# Machine-learning estimates for materials that may not exist

Calculations on TaVSe4 [Pmmm] with ML-r2SCAN+rVV10 (remark: without LO-TO splitting) yield a highest optical phonon frequency at Γ of 299 cm⁻¹.